Estimated by a model fitted to DFT

With ML-estimated r2SCAN+rVV10, we obtain for V(110) (Im-3m)/CsGeI$_3$(11-20) (R3m) (remark: this method failed a lab check: work of separation) an ideal work of separation (W$_{sep}$) of 1.72 J/m^2. With ML-estimated r2SCAN+rVV10, we obtain for P41212 Ti5Si4(001) on Pm-3m NbIr3(111) an ideal work of separation (W$_{sep}$) of 4.3 J/m^2. With ML-estimated r2SCAN+rVV10, we obtain for Ir(100) (Fm-3m)/CoO(100) (Fm-3m) (remark: this method failed a lab check: work of separation) an ideal work of separation (W$_{sep}$) of 1.67 J/m^2. With ML-estimated r2SCAN+rVV10, we obtain for Ru$_2$B$_3$(10-12) (P6$_3$/mmc)/IrGe(011) (Pnma) an ideal work of separation (W$_{sep}$) of 3.42 J/m^2. With ML-estimated r2SCAN+rVV10, we obtain for NdGa$_2$(10-12) (P6/mmm)/Ta$_2$Ni(110) (I4/mcm) an ideal work of separation (W$_{sep}$) of 3.64 J/m^2. With ML-estimated r2SCAN+rVV10, we obtain for Y$_2$C(10-14) (R-3m)/Ta$_2$C(01-11) (P-3m1) an ideal work of separation (W$_{sep}$) of 2.33 J/m^2. With ML-estimated r2SCAN+rVV10, we obtain for WTe$_2$(001) (Pmn2$_1$)/CoGa(111) (Pm-3m) an ideal work of separation (W$_{sep}$) of 1.47 J/m^2. Calculations on TaB(010) (Cmcm)/Er(0001) (P6$_3$/mmc) with ML-estimated r2SCAN+rVV10 yield an ideal work of separation (W$_{sep}$) of 4.14 J/m^2. Calculations on Ru(10-10) (P6$_3$/mmc)/NbAs(001) (I4$_1$md) with ML-estimated r2SCAN+rVV10 yield an ideal work of separation (W$_{sep}$) of 5.33 J/m^2. With ML-estimated r2SCAN+rVV10, we obtain for YNiSb(110) (F-43m)/Al$_2$TiO$_5$(011) (Cmcm) an ideal work of separation (W$_{sep}$) of 0.69 J/m^2. With ML-estimated r2SCAN+rVV10, we obtain for a Cd(0001) coating on ZrN(001) (remark: this method has passed no lab check, and failed one on pairs that react) a separation work of 1.34 J/m^2. With ML-estimated r2SCAN+rVV10, we obtain for ZnIn$_2$Te$_4$(100) (I-4)/PrOI(001) (P4/nmm) an ideal work of separation (W$_{sep}$) of 0.15 J/m^2. Calculations on Ca$_2$SnO$_4$(010) (Pbam)/SnO$_2$(100) (P4$_2$/mnm) with ML-estimated r2SCAN+rVV10 yield an ideal work of separation (W$_{sep}$) of 1.08 J/m^2. With ML-estimated r2SCAN+rVV10, we obtain for P6422 TaSi2(0001) on R-3c Ga2O3(0001) (remark: this method failed a lab check: work of separation) an ideal work of separation (W$_{sep}$) of 1.79 J/m^2. Calculations on MnSb(10-10) (P6$_3$/mmc)/Ba$_3$MgNb$_2$O$_9$(11-20) (P-3m1) with ML-estimated r2SCAN+rVV10 (remark: this method failed a lab check: work of separation) yield an ideal work of separation (W$_{sep}$) of 0.86 J/m^2. Calculations on MoB$_2$(01-12) (R-3m)/PdGe(011) (Pnma) with ML-estimated r2SCAN+rVV10 yield an ideal work of separation (W$_{sep}$) of 2.52 J/m^2.